formula; symmetry; method; estimated bandgap [eV]
Cs3Cd3Sb2As9P6; P-3; ML-r²SCAN+rVV10; 1.10
SrZnSn5; C2/m; ML-DFT-r2SCAN; 0.00